Estimated by a model fitted to DFT

## film of LaPb3(110) on Co2MnSi(110)
ML-predicted r²SCAN+rVV10 results
work of separation per unit area: 2.11 J m⁻²

## film of tantalum arsenide (101) on zinc orthostannate (100) [spinel (110)]
ML-predicted r²SCAN+rVV10 results
remark: this method failed a lab check: work of separation
work of separation per unit area: 2.55 J m⁻²

## film of tungsten carbide (10-10) on ErMg(111)
ML-predicted r²SCAN+rVV10 results
work of separation per unit area: 3.62 J m⁻²

## P6/mmm ThIr5(11-21) on P4/mmm FePt(100)
ML-predicted r²SCAN+rVV10 results
work of separation per unit area: 4.82 J m⁻²

## film of hexagonal cobalt(0001) on lanthanum oxyselenide (0001)
ML-predicted r²SCAN+rVV10 results
remark: this method failed a lab check: work of separation
work of separation per unit area: 1.06 J m⁻²

## film of Zr3Al3C5(0001) on lithium(111)
ML-predicted r²SCAN+rVV10 results
work of separation per unit area: 1.51 J m⁻²

## film of CuAu(101) on zirconium disulfide (0001)
ML-predicted r²SCAN+rVV10 results
remark: this method failed a lab check: work of separation
work of separation per unit area: 0.82 J m⁻²

## film of zirconium digermanide (021) on RbSmSe2(0001)
ML-predicted r²SCAN+rVV10 results
remark: this method failed a lab check: work of separation
work of separation per unit area: 0.35 J m⁻²

## film of TbMg(111) on YRh2(111)
ML-predicted r²SCAN+rVV10 results
work of separation per unit area: 3.53 J m⁻²

## film of yttrium hexaboride (111) on dicalcium aluminate (010)
ML-predicted r²SCAN+rVV10 results
remark: this method failed a lab check: work of separation
work of separation per unit area: 1.45 J m⁻²

## film of Y4C5(010) on hexagonal boron nitride (0001)
ML-predicted r²SCAN+rVV10 results
remark: this method failed a lab check: work of separation
work of separation per unit area: 0.61 J m⁻²

## film of Ta3B2(111) on yttrium disilicate (010)
ML-predicted r²SCAN+rVV10 results
remark: this method failed a lab check: work of separation
work of separation per unit area: 1.59 J m⁻²